This document contains no calculations or measurements, only machine-learned estimates of what each named method would give. Some random noise has been added.

Going by ML-estimated r2SCAN, the segregation energy (energy change on moving the dopant from inside the semiconductor to its most stable interface site) for the AuGa₂/SiGe(100) heterointerface hosting the Te-on-Si substitution (remark: an idealized interface) should be -1.71 eV.
Result for Te on O's site next to interstitial Cr in ceria (CeO2) (Fm-3m), ML-estimated HSE06 level, binding energy (positive if they attract) (between neutral defects): about 0.1 eV.
Question: For a film of In(101) on CrB-structured NbB(010) with 2.6e14 O atoms per square centimetre at the interface (remark: not checked against measurements), what is the work of separation in ML-estimated r2SCAN? Answer: about 2.00 J/m2.
For an extra Al atom between lattice sites at the Si(111) face beneath a layer of Ir (fcc) (remark: an idealized interface), ML-estimated r2SCAN gives the segregation energy per dopant atom as -3.2 eV.
ML-estimated r2SCAN+rVV10 | the Cu(001)/rock salt-structured TiN(001) interface with a sheet density of 1.1e15 O atoms per cm² (remark: this method has passed no lab check, and failed one on pairs that react) | relaxed separation work (lower of the values for leaving the impurity on the film or on the substrate) | 2.0 J/m2
Result for a dopant-vacancy complex of composition InBe3V in diamond cubic Si (Fd-3m), ML-estimated HSE06 level, full dissociation energy (cost of separating the cluster into a vacancy and individual dopants, all neutral): 5.9 eV.
[ML-estimated HSE06] The binding energy (positive if they attract) (between neutral defects) for As on O's site next to Bi on Ga's site in InGaZnO4 (P2/m, an ordered alloy) is 1.53 eV.
In ML-estimated r2SCAN, the relaxed work of separation associated with the TiN(001)/Ti-ended 312 MAX-structured Ti₃AlC₂(0001) interface with an amount of Cl equivalent to 0.59 ML (remark: not checked against measurements) is 0.6 J/m2.
In the ML-estimated HSE06 description of Zn occupying one W site as a nearest neighbour of Sb at a site normally held by W in single-layer WS₂, the defect binding energy (pair and separate parts all uncharged, positive means bound) is about 1.2 eV.
The ML-estimated r2SCAN+rVV10 value of the work of separation (relaxed, with the impurity staying on whichever surface gives the lower energy) for Sb(0001) on Ta-ended ε-Fe2N-structured Ta₂N(101̄1) with S at 0.89 monolayer coverage trapped beneath the film (remark: this method has passed no lab check, and failed one on pairs that react) is 0.6 J/m2.
